tetragonal Ti4CoCu (P4/mmm) was studied in ML-revTPSS, where its states at Fermi level equals 0.62 per eV per atom.
Within ML-r2SCAN meta-GGA, triclinic Ca2(S2O5)(SO3) (P-1) (T/K = 300) is found to have a frequency below which heat is carried (90%) of 167 cm-1.
Within ML-r²SCAN+rVV10 and r²SCAN, tetragonal ordered Hg0.75Mg0.25Te (I-42m) is found to have a largest longitudinal e of 0.10 C/m².
Within ML-r²SCAN+rVV10, LaIrIn2Bi (P4/mmm) is found to have an estimated band gap with spin-orbit coupling of 0.00 eV.
Within ML-r2SCAN meta-GGA, tetragonal Sc2Ni4Sr3 (I4_1md) is found to have an absorption of a small sphere in water (400 to 700 nm) of 23.3 μm²/μm³.
Within ML-r²SCAN+rVV10, Zn3BeTe4 (P-43m) (at 300 K) is found to have a median speed (heat carriers) of 2.03 km/s.
Within ML-r2SCAN meta-GGA, the neutral Si vacancy in tetragonal SiO2 (P4_2/nmc) (μ_Si at the Si-rich limit) is found to have a unrelaxed formation energy of 16.5 eV.
Within ML-r2SCAN meta-GGA, hexagonal TbPdSn (P-62m) (remark: probably metallic, and in good metals electrons carry most of the heat) is found to have a minimum lattice thermal conductivity of 0.613 W/(m K).
hexagonal AlCr2Cu5Sb8 (P6_3mc) was studied in ML-r2SCAN meta-GGA, where its interband ε2 (1 eV) equals 29.9.
Within ML-r2SCAN meta-GGA, YRh2Ir3 (P6/mmm) is found to have a wavelength (dip in reflectance) of 492 nm.
Within ML-r²SCAN+rVV10, TlTmSe2 (R-3m) (at 300 K) is found to have a tunnelling percent of conductivity of 4.9.
Within ML-r2SCAN meta-GGA, Sr4Ti3TaO12 (Im-3m) is found to have a net magnetic moment of 0.002 μB per atom.
orthorhombic Sn3Te2Se (Cmc2_1) (T/K = 300) was studied in ML-r²SCAN+rVV10, where its frequency below which heat is carried (50%) equals 28.3 cm-1.
PbZnNiO4 (Imma) was studied in ML-r²SCAN+U, where its distance to the next conduction band of its spin equals 1.92 eV.
Within ML-HSE06+SOC, the In0.3125Al0.4375Ga0.25N/Al0.5Ga0.5N interface, pseudomorphic on GaN(0001) is found to have an estimated second layer's gap of 4.15 eV.
Within ML-r2SCAN meta-GGA, orthorhombic Mg2SnS3 (Fdd2) is found to have a Debye temperature of the mean phonon frequency of 386 K.
triclinic Ba2Bi2O2Se3 (P1) was studied in ML-r²SCAN+rVV10 and r²SCAN, where its electron polaron mass equals 0.76 m_e.
tetragonal Rb2SeI2Cl4 (I4/m) was studied in ML-r²SCAN+rVV10 shifted to the HSE06 gap, where its efficiency of an ideal solar cell 0.5 μm thick by direct absorption equals 9.4 %.
rhombohedral Zr2V3Ru (R-3m) was studied in ML-r2SCAN meta-GGA, where its rms Fermi velocity equals 2.95 ×10⁵ m/s.
Within ML-r²SCAN with HSE06 band edges, Pt3In on AlGaN2(10-10) (remark: this method failed a lab check) is found to have a hole barrier of 1.86 eV.
cubic BaRh (Pm-3m) was studied in ML-r2SCAN meta-GGA, where its absorption of a small sphere in water (400 to 700 nm) equals 16.9 μm²/μm³.
Within ML-r²SCAN+U shifted to the HSE06 gap, triclinic Co4Sc2S6O25 (P-1) is found to have an efficiency of an ideal solar cell 0.5 μm thick by direct absorption of 0.0 %.
Within ML-r²SCAN+rVV10, AgCdInSe3 (Cc) is found to have a mean sound speed of 1.68 km/s.
Within ML-r²SCAN+rVV10, triclinic C10H14HgN8O2 (P-1) is found to have an estimated least direct gap slope with log volume of 1.34 eV.